Properties predicted by machine learning for possibly hypothetical materials

Calculations on rhombohedral SrSc₂TiO₆ (space group R3) with ML-r2SCAN+SOC yield a r²SCAN energy gap with spin-orbit interaction of 3.76 eV.
Calculations on a (121) slab of orthorhombic BiTaS₄ (space group Pnna) with ML-DFT-r2SCAN yield an energy of occupied surface states above the valence band maximum of 0.192 eV.